Machine-learning estimates, not calculations

orthorhombic CrB(111)/D8m W5Si3(110); ML-r²SCAN+rVV10; work of separation: 4.9 J/m2
Sr(111)/SiO2(0001) (quartz type); ML-r²SCAN+rVV10 (remark: this method failed a lab check: a work of adhesion's change between two substrates); work of separation: 0.4 J/m2
hexagonal Ru(0001)/rhombohedral Sr2NBr(10-14); ML-r²SCAN+rVV10 (remark: this method failed a lab check: work of separation); work of separation: 1.3 J/m2
cubic SiGe(110)/tetragonal Dy2O2Te(103); ML-r²SCAN+rVV10; work of separation: 1.2 J/m2
P-3m1 Sc2C(01-11) on Pm-3m ZrRh3(100); ML-r²SCAN+rVV10; work of separation: 3.9 J/m2
orthorhombic PdGe(111)/monoclinic Nb2Se3(10-1); ML-r²SCAN+rVV10; work of separation: 1.1 J/m2
AlB2-type ThNi2(10-11)/tetragonal Nb4O5(100); ML-r²SCAN+rVV10; work of separation: 3 J/m2
Ir(001)/GeO2(0001) (quartz type); ML-r²SCAN+rVV10 (remark: this method failed a lab check: a work of adhesion's change between two substrates); work of separation: 0.5 J/m2